Estimates from a network trained on simulations for possibly hypothetical materials.

Task: estimate the ML-r2SCAN result for amorphous Ta$_{0.66}$Zr$_{0.34}$O$_{2.33}$ (remark: a learned potential made the glass).
Answer: static relative permittivity 20.2

Q: What does ML-r2SCAN give for amorphous aluminum zirconium oxynitride (Al$_{0.61}$Zr$_{0.39}$O$_{0.778}$N$_{0.611}$) (remark: a learned potential made the glass)?
A: The static relative permittivity is 16.7.

Task: estimate the ML-r2SCAN result for amorphous N$_{0.43}$H$_{0.26}$B$_{0.2}$Zr$_{0.11}$ (2.708 g/cm3) (remark: a learned potential made the glass).
Answer: static relative permittivity 10.4

Task: estimate the ML-r2SCAN result for amorphous Hf54Zr38Ba8 oxide (remark: a learned potential made the glass).
Answer: static relative permittivity 19.9

Q: What does ML-r2SCAN give for amorphous Ta36Ti26In20Zr18 oxide (remark: a learned potential made the glass)?
A: The static relative permittivity is 21.3.

Task: estimate the ML-r2SCAN result for amorphous hafnium strontium oxynitride (Hf$_{0.73}$Sr$_{0.27}$O$_{1.258}$N$_{0.315}$) (remark: a learned potential made the glass).
Answer: static relative permittivity 17.8

Q: What does ML-r2SCAN give for amorphous In$_{0.68}$S$_{0.23}$Ge$_{0.09}$ (remark: a learned potential made the glass)?
A: The static relative permittivity is 28.5.

Task: estimate the ML-r2SCAN result for amorphous In57Zn25W18 oxide (remark: a learned potential made the glass).
Answer: static relative permittivity 16.7